Rough figures, taken from calculations and perturbed at random

{"formula": "tetragonal SrTiO3", "case": "La_Sr-Na_Sr complex", "xc": "approximate HSE06", "remark": "sensitive to the host's soft mode; the perfect host can distort, which the reference lacks", "binding energy (positive if they attract) (La_Sr(+1) + Na_Sr(-1) → La_Sr–Na_Sr(0)) [eV]": -0.38}
{"formula": "monoclinic ZrO2", "sg": "P21/c", "case": "vacancy left by a missing O atom immediately neighbouring the Ca_Zr substitutional defect", "xc": "approximate HSE06", "energy gain upon Ca_Zr(-2) + v_O(+2) → Ca_Zr–v_O(0) [eV]": 1.58}
{"formula": "rhombohedral LaAlO3", "case": "N_O-H_i complex", "xc": "approximate HSE06", "transition level for 0/-2 relative to the VBM [eV]": 5.51}
{"formula": "BN", "sg": "F-43m", "case": "interstitially diffusing Mo carrying total charge +2, zinc-blende", "xc": "approximate HSE06", "migration energy (in all three dimensions) [eV]": 2.04}
{"formula": "sinoite (Si2N2O)", "case": "N substituting for O next to N occupying one O site", "xc": "approximate HSE06", "energy of the +2/+1 transition below the conduction band bottom [eV]": 5.88}
{"formula": "Si-I", "case": "interstitial Fe atom and B substituting for Si side by side", "xc": "approximate HSE06", "binding energy when E_F lies at the valence band's top [eV]": 0.71}
{"formula": "beta-Ga2O3", "sg": "C2/m", "case": "nearest-neighbour pair of the Sn_Ga substitutional defect and Ca occupying one Ga site", "xc": "approximate HSE06", "transition level above valence band (+1/0) [eV]": 0.28}
{"formula": "In2O3", "sg": "Ia-3", "case": "interstitial Fe diffusion, bixbyite, charge +3, unpaired electrons: 5", "xc": "approximate r2SCAN", "migration barrier (in all three dimensions) [eV]": 0.9}
{"formula": "AlN", "case": "S(i) [0], wurtzite", "xc": "approximate r2SCAN", "migration enthalpy (in all three dimensions) [eV]": 1.66}
{"formula": "Sc2O3", "sg": "Ia-3", "case": "migration of interstitial cobalt, bixbyite, charge +1, unpaired electrons: 2", "xc": "approximate r2SCAN", "rate-limiting migration barrier (in all three dimensions) [eV]": 1.78}
{"formula": "GaAs", "case": "vacancy-mediated Ti_Ga (V_Ga partner) [-2], zinc-blende", "xc": "approximate HSE06", "migration barrier (in all three dimensions) [eV]": 2.27}
{"formula": "4H-SiC", "case": "C_i-H_i complex", "xc": "approximate HSE06", "binding energy (attraction positive) for C_i(0) + H_i(-1) → C_i–H_i(-1) [eV]": 2.38}